Machine-learning estimates, not calculations

ML-estimated r2SCAN+rVV10 predicts that the P63/mmc Hf(0001)/P63/mmc Ru(0001) interface has an interfacial work of separation of 5.42 J m-2.